Machine-learning estimates, not calculations

Compound; Symmetry; System; Method; Remark; Result
zinc-blende GaAs; F-43m; In on Ga's site next to interstitial As; estimated hybrid DFT (HSE06); shallow levels aren't counted; (2+/1+) defect level above the top of the valence band 0.09 eV
C; Fd3̄m; vanadium on a lattice site next to As on a lattice site; ML-hybrid DFT (HSE06); shallow levels aren't counted; (2+/1+) defect level above the top of the valence band 1.02 eV
rutile SnO₂; P4₂/mnm; Sc-Hf pair (Sc_Sn–Hf_Sn); ML-estimated hybrid DFT (HSE06); shallow levels aren't counted; acceptor ionization energy (0/1−) 0.92 eV
ordered Hf₀.₅Zr₀.₅O₂; Pc; Sc-Re pair (Sc_Hf–Re_Zr), compositionally ordered alloy; surrogate hybrid DFT (HSE06); shallow levels aren't counted; (1+/0) defect level above the top of the valence band 2.97 eV
monoclinic Ga₂O₃; -; vanadium interstitial next to Ta on the Ga site; ML-estimated hybrid DFT (HSE06); shallow levels aren't counted; (5+/4+) defect level above the top of the valence band 1.46 eV
alpha-quartz SiO₂; -; Si-Nb pair (Siᵢ–Nb_Si); estimated hybrid DFT (HSE06); shallow levels aren't counted; (1+/0) defect level above the top of the valence band 5.41 eV
sapphire (Al₂O₃); -; Be-N pair (Beᵢ–N_O); surrogate hybrid DFT (HSE06); shallow levels aren't counted; (5+/3+) defect level above the top of the valence band 0.38 eV
4H-SiC; -; F-Se pair (Fᵢ–Se_C); estimated hybrid DFT (HSE06); shallow levels aren't counted; (1+/0) defect level above the top of the valence band 2.86 eV
diamond cubic Si; Fd-3m; C on Si's site next to interstitial Mn; surrogate hybrid DFT (HSE06); shallow levels aren't counted; (1+/0) defect level above the top of the valence band 0.84 eV
baddeleyite (ZrO₂); -; W-Ca pair (W_Zr–Ca_Zr); ML-estimated hybrid DFT (HSE06); shallow levels aren't counted; (1−/2−) defect level above the top of the valence band 3.97 eV
wurtzite ZnO; -; Cu-Ca pair (Cu_Zn–Ca_Zn); ML-estimated hybrid DFT (HSE06); shallow levels aren't counted; (1+/0) defect level above the top of the valence band 0.2 eV
β-Si₃N₄; -; P-K pair (P_Si–K_Si); ML-predicted hybrid DFT (HSE06); shallow levels aren't counted; (2−/4−) defect level above the top of the valence band 5.27 eV
m-HfO₂; -; vacancy-La pair (V_Hf–La_Hf); ML-predicted hybrid DFT (HSE06); shallow levels aren't counted; (3−/5−) defect level above the top of the valence band 2.56 eV
C-type Sc₂O₃; -; Be-Al pair (Beᵢ–Al_Sc); ML-predicted hybrid DFT (HSE06); shallow levels aren't counted; (2+/0) defect level above the top of the valence band 4.67 eV
zinc blende CdTe; F4̄3m; P-As pair (P_Te–As_Te); ML-estimated hybrid DFT (HSE06); shallow levels aren't counted; (0/2−) defect level above the top of the valence band 0.57 eV
h-BN; -; Ge-C pair (Ge_B–C_N); surrogate hybrid DFT (HSE06); shallow levels aren't counted; (1+/0) defect level above the top of the valence band 0.79 eV